Values estimated by a neural network for materials that may not exist:

Q: What does ML-r²SCAN+rVV10 give for a cubic strontium chloride (111)/orthorhombic Y3Ge5 (001) stack (remark: this method failed a lab check)?
A: The work of separation is 0.51 J/m^2.

Task: estimate the ML-r²SCAN+rVV10 result for a cubic ruthenium aluminide (111)/orthorhombic osmium diphosphide (010) stack (remark: this method failed a lab check).
Answer: work of separation 3.92 J/m^2

Q: What does ML-r²SCAN+rVV10 give for an orthorhombic YGe3 (021)/spinel zinc rhodium oxide (110) stack (remark: this method failed a lab check)?
A: The work of separation is 3.15 J/m^2.

Q: What does ML-r²SCAN+rVV10 give for P63/mmc AuSn(10-10) on F-43m TiPtSn(100) (remark: this method failed a lab check)?
A: The work of separation is 1.96 J/m^2.

Task: estimate the ML-r²SCAN+rVV10 result for a rhombohedral KLaTe2 (01-12)/titanium dioxide (100) [P42/mnm] stack (remark: this method failed a lab check).
Answer: work of separation 0.64 J/m^2

Q: What does ML-r²SCAN+rVV10 give for a rhombohedral copper gallium oxide (01-12)/cubic titanium carbide (100) stack (remark: this method failed a lab check)?
A: The work of separation is 1.62 J/m^2.

Task: estimate the ML-r²SCAN+rVV10 result for a titanium disilicide (001) [Fddd]/tetragonal lanthanum copper oxyselenide (101) stack (remark: this method failed a lab check).
Answer: work of separation 1.43 J/m^2

Q: What does ML-r²SCAN+rVV10 give for a tetragonal zirconium silicon sulfide (001)/rhombohedral KPrO2 (10-14) stack (remark: this method failed a lab check)?
A: The work of separation is 0.42 J/m^2.

Q: What does ML-r²SCAN+rVV10 give for I41/a SrAu2O4(110) on Pm-3m TlCl(100) (remark: this method failed a lab check)?
A: The work of separation is 0.98 J/m^2.

Q: What does ML-r²SCAN+rVV10 give for a monoclinic manganese phosphorus trisulfide (001)/rhombohedral Ba2NF (10-14) stack (remark: this method failed a lab check)?
A: The work of separation is 0.57 J/m^2.

Q: What does ML-r²SCAN+rVV10 give for a fcc palladium (100)/monoclinic barium bismuthate (010) stack (remark: this method failed a lab check)?
A: The work of separation is 1.87 J/m^2.

Q: What does ML-r²SCAN+rVV10 give for a hexagonal chromium aluminum carbide (0001)/monoclinic scandium tantalate (110) stack (remark: this method failed a lab check)?
A: The work of separation is 1.90 J/m^2.